Properties predicted by machine learning.

Sc6TiAl8Co3 (C2221) | ML-r2SCAN | stiffness matrix element C13: 63 GPa
BiV3O8 (Cm, No. 8) | ML-r²SCAN+U and HSE06 | stiffness matrix element C13: 87 GPa
Ce8CTe3S3 (R-3m) | ML-r²SCAN+rVV10 | stiffness matrix element C13: 40 GPa
PtNb2S4 (P3m1, No. 156) | ML-r2SCAN | stiffness matrix element C13: 35 GPa
Hf2NiMn3Ga2 (P3m1, No. 156) | ML-r2SCAN | stiffness matrix element C13: 53 GPa
ZrSn(VO4)2 (C2/m, No. 12) | ML-r2SCAN | stiffness matrix element C13: 58 GPa
Ta4ScP (P4/mcc, No. 124) | ML-r2SCAN | stiffness matrix element C13: 124 GPa
Li9U2Br3N6 (C2/c) | ML-r²SCAN+rVV10 | stiffness matrix element C13: 29 GPa
Sn4Ir3 (Immm, No. 71) | ML-r2SCAN | stiffness matrix element C13: 95 GPa
Hf3Zr3CoAs2 (P-62m) | ML-r2SCAN | stiffness matrix element C13: 92 GPa
PbGeMoO6 (P42nm) | ML-r²SCAN and HSE06 | stiffness matrix element C13: 125 GPa
CeMoO4Br (Pc, No. 7) | ML-r²SCAN+U | stiffness matrix element C13: 49 GPa
Ca4PtAg2 (R-3m, No. 166) | ML-r2SCAN | stiffness matrix element C13: 28 GPa
ordered Mg0.25Zn0.75Ni (R-3m, No. 166) | ML-r2SCAN | stiffness matrix element C13: 78 GPa
Cu(H2AsO2)2 (P-1, No. 2) | ML-r²SCAN+rVV10 | stiffness matrix element C13: 14 GPa
Ni3Ir5 (Amm2, No. 38) | ML-r2SCAN | stiffness matrix element C13: 203 GPa
Ti8Nb3Ru2W3O32 (P-1) | ML-r²SCAN+U | stiffness matrix element C13: 165 GPa
CaAl4Rh5 (P4/mmm, No. 123) | ML-r2SCAN | stiffness matrix element C13: 100 GPa
Al2Zn3Ga4Se9O3 (P-1, No. 2) | ML-r²SCAN+rVV10 | stiffness matrix element C13: 29 GPa
CuZn(SeO4)2 (P2_1/c, No. 14) | ML-r2SCAN | stiffness matrix element C13: 46 GPa
Ba2Ru2Si2C (C2/m, No. 12) | ML-r2SCAN | stiffness matrix element C13: 31 GPa
N26H40P2 (P-1, No. 2) | ML-r²SCAN+rVV10 | stiffness matrix element C13: 16 GPa
SrZn2O3 (Immm, No. 71) | ML-r2SCAN | stiffness matrix element C13: 92 GPa
SrPt2ZnGa (I-4m2) | ML-r2SCAN | stiffness matrix element C13: 92 GPa
ordered Al0.5Ga0.5Cd2 (I422, No. 97) | ML-r2SCAN | stiffness matrix element C13: 45 GPa
YGa2Al (I-4m2, No. 119) | ML-r2SCAN | stiffness matrix element C13: 45 GPa
Ti2BPtCu2Mg2 (P-4m2, No. 115) | ML-r2SCAN | stiffness matrix element C13: 110 GPa
NdY2Sb3 (Immm, No. 71) | ML-r²SCAN+rVV10 | stiffness matrix element C13: 42 GPa
NbCoAs (Pnma, No. 62) | ML-r2SCAN | stiffness matrix element C13: 141 GPa
Y3Tl2Zn3Pt6 (C2/c, No. 15) | ML-r2SCAN | stiffness matrix element C13: 88 GPa
Ba4ZnCdAs2P2 (P2_1, No. 4) | ML-r²SCAN+rVV10 and r²SCAN | stiffness matrix element C13: 27 GPa
FeNi7W16C4 (Cmmm) | ML-r2SCAN | stiffness matrix element C13: 198 GPa